Estimates for ideal, clean interfaces

ML-estimated r2SCAN+rVV10 run on Cu(001)/SnO2-terminated BaSnO₃(001) interface (remark: this method failed a lab check: a work of adhesion's change between two substrates) finished: work of separation = 1.7 J/m²
ML-estimated r2SCAN+rVV10 run on orthorhombic YFeO₃(110) on a rhombohedral NdAlO₃(0001) substrate finished: work of separation = 3.1 J/m²
ML-estimated r2SCAN+rVV10 run on Sr(111)/ScN(001) interface (remark: this method failed its lab check) finished: work of separation = 0.7 J/m²
ML-estimated r2SCAN+rVV10 run on cubic YPt₃(100) on a cubic BaZrO₃(110) substrate (remark: this method failed a lab check: work of separation) finished: work of separation = 1.5 J/m²
ML-estimated r2SCAN+rVV10 run on hexagonal LaZn₅(101̄0) on a hexagonal La(0001) substrate finished: work of separation = 2.5 J/m²
ML-estimated r2SCAN+rVV10 run on trigonal Ba₅Nb₄O₁₅(0001) on a cubic Na₂Te(111) substrate finished: work of separation = 0.7 J/m²
ML-estimated r2SCAN+rVV10 run on Pm-3m Ni3Si(111) on Im-3m Na(100) finished: work of separation = 1.4 J/m²
ML-estimated r2SCAN+rVV10 run on hexagonal GaN(112̄0) on a tetragonal SeO₂(100) substrate finished: work of separation = 0.6 J/m²
ML-estimated r2SCAN+rVV10 run on tetragonal PtS(100) on a cubic ZnTe(110) substrate finished: work of separation = 0.8 J/m²
ML-estimated r2SCAN+rVV10 run on tetragonal Ba₂SnO₄(001) on an orthorhombic CaCl₂(100) substrate finished: work of separation = 0.2 J/m²
ML-estimated r2SCAN+rVV10 run on Ru(0001)/Si-terminated Ti₃SiC₂(0001) interface (remark: this method has passed no lab check, and failed one on pairs that react) finished: work of separation = 5.1 J/m²
ML-estimated r2SCAN+rVV10 run on tetragonal PdHg(110) on a rhombohedral GeSb₂Te₄(0001) substrate (remark: this method failed a lab check: work of separation) finished: work of separation = 0.9 J/m²
ML-estimated r2SCAN+rVV10 run on cubic LiTl(110) on a cubic NiMnSb(110) substrate finished: work of separation = 1.6 J/m²
ML-estimated r2SCAN+rVV10 run on cubic Pd₁₆S₇(110) on a hexagonal LiO(112̄0) substrate (remark: this method failed a lab check: work of separation) finished: work of separation = 1.3 J/m²
ML-estimated r2SCAN+rVV10 run on rhombohedral Mo₃Te₄(101̄1) on a cubic BaTe(100) substrate (remark: this method failed a lab check: work of separation) finished: work of separation = 0.6 J/m²
ML-estimated r2SCAN+rVV10 run on cubic La₂Hf₂O₇(110) on a cubic Cu₃VS₄(110) substrate finished: work of separation = 0.8 J/m²